ML estimates for known or invented materials

When a HfGa3 contact on Si(110) is calculated with ML-r2SCAN with HSE06 band edges (remark: this method failed a lab check), the n-SBH is 0.45 eV.
We ran ML-HSEsol on Zr4Cu3Ag9Se12Br4 [P2_1, monoclinic] and found that its ε_inf is 6.35.
We ran ML-r2SCAN+rVV10 with HSE06 band edges on a TiAl(101)/YBO3(100) Schottky contact (remark: this method failed a lab check) and found that its n-SBH is 2.48 eV.
When V3W(PO4)6 [P1, triclinic] is calculated with ML-r2SCAN+U (remark: without LO-TO splitting), the ω_max(Γ) is 1244 cm⁻¹.
We ran ML-HSE06+SOC on a Ga0.5In0.5Sb/InP heterostructure, strained to InAs (110) (remark: this method failed a lab check) and found that its band offset CBM(second layer) − CBM(first layer) is -0.54 eV.
We ran ML-DFT (r2SCAN) on Zr4Ta6BiC2N3(0001) [P3m1, trigonal] and found that its E_vac − E_F is 4.44 eV.
When Cs6Se2SO12 [P2_1/c, monoclinic] is calculated with ML-hybrid DFT (HSE06), the predicted energy gap is 5.64 eV.
We ran ML-r2SCAN+rVV10 on a-In2O3-MgO (molar ratio 70.9:29.1) (remark: a learned potential made the glass) and found that its density ρ is 6.43 g cm⁻³.
When the Nb2CS2/single-layer WS2 junction is calculated with ML-r2SCAN+rVV10, the ideal work of separation (unrelaxed) is 0.33 J m⁻².
We ran ML-HSE06+SOC on a Ga0.0625In0.9375As/InP heterostructure, strained to GaSb (001) (remark: this method failed a lab check) and found that its band offset CBM(second layer) − CBM(first layer) is 0.48 eV.
When Im-3m Mo(110) on R3c LiTaO3(11-20) is calculated with ML-r2SCAN+rVV10 (remark: this method failed a lab check), the work of separation is 2.19 J m⁻².
When BiInO3/NaSbO3 on SrHf0.75Ti0.25O3(001) is calculated with an ML model of a dielectric-dependent hybrid+SOC (remark: this method failed a lab check), the band offset CBM(second layer) − CBM(first layer) is -2.07 eV.
We ran an ML model of a learned potential on a-As47Po24Ge21Te8 and found that its density ρ is 5.11 g cm⁻³.
We ran ML-r2SCAN+U on VCr7Si7O15 [P63/mmc] and found that its ΔE_f is -2.07 eV per atom.
When SrTeS3 [Pnma, orthorhombic] is calculated with ML-r2SCAN+rVV10 (remark: without LO-TO splitting), the ω_max(Γ) is 368 cm⁻¹.
We ran ML-r2SCAN+rVV10 with HSE06 band edges on K(110) on HfSiO4(101) (zircon structure) and found that its n-SBH is 2.32 eV.